Estimated by a model fitted to DFT

Task: estimate the ML-r2SCAN+rVV10 result for a film of orthorhombic hafnium disilicide (021) on D03 LaMg3(110).
Answer: interface separation energy 2.53 J/m²

Task: estimate the ML-r2SCAN+rVV10 result for a film of tetragonal magnesium fluoride (101) on hexagonal lead iodide (0001) [4H polytype].
Answer: interface separation energy 0.18 J/m²

Task: estimate the ML-r2SCAN+rVV10 result for Fm-3m Rb2TeCl6(100) on C2221 Y3TaO7(010).
Answer: interface separation energy 0.7 J/m²

Task: estimate the ML-r2SCAN+rVV10 result for a film of orthorhombic iridium monosilicide (010) on cubic SrTl(110).
Answer: interface separation energy 2.29 J/m²

Task: estimate the ML-r2SCAN+rVV10 result for a film of α-Al(110) on tetragonal Ca4As2O(001) (remark: this method failed a lab check: work of separation).
Answer: interface separation energy 0.91 J/m²

Q: What does ML-r2SCAN+rVV10 give for a film of rutile iridium oxide (100) on tetragonal HgCdTe2(001) [zincblende (100)] (remark: this method failed a lab check: work of separation)?
A: The interface separation energy is 0.69 J/m².

Q: What does ML-r2SCAN+rVV10 give for a film of hexagonal vanadium aluminum carbide (0001) on orthorhombic Ba2ZnBi2(011) (remark: this method failed a lab check: work of separation)?
A: The interface separation energy is 2.01 J/m².

Q: What does ML-r2SCAN+rVV10 give for a film of tetragonal Sr3Ti2O7(001) on rosiaite-type lead metaantimonate (10-12)?
A: The interface separation energy is 1.26 J/m².

Q: What does ML-r2SCAN+rVV10 give for P63/mmc YCuO2(11-20) on I-42d AgAlS2(101)?
A: The interface separation energy is 1.19 J/m².

Task: estimate the ML-r2SCAN+rVV10 result for a film of orthorhombic calcium metaborate (001) on zinc-blende zinc telluride (110).
Answer: interface separation energy 0.37 J/m²

Q: What does ML-r2SCAN+rVV10 give for a film of hexagonal BaAg5(11-21) on tetragonal barium hydride iodide (001) (remark: this method failed a lab check: work of separation)?
A: The interface separation energy is 0.34 J/m².

Task: estimate the ML-r2SCAN+rVV10 result for a film of monoclinic arsenic triselenide (010) on rhombohedral KErS2(10-14).
Answer: interface separation energy 0.38 J/m²

Q: What does ML-r2SCAN+rVV10 give for a film of fcc copper(110) on rhombohedral SrSn2As2(0001)?
A: The interface separation energy is 1.36 J/m².

Q: What does ML-r2SCAN+rVV10 give for the anatase-type titanium dioxide (101)–iron(110) interface (remark: this method failed a lab check: a work of adhesion's change between two substrates)?
A: The work of interfacial separation per unit area is 1.5 J/m².

Q: What does ML-r2SCAN+rVV10 give for the tungsten disilicide (110)–ruthenium aluminide (110) interface (remark: this method has passed no lab check, and failed one on pairs that react)?
A: The work of interfacial separation per unit area is 4.56 J/m².

Task: estimate the ML-r2SCAN+rVV10 result for Im-3m V(110) on P63mc GaN(11-20) (remark: this method failed a lab check: work of separation).
Answer: interface separation energy 3.54 J/m²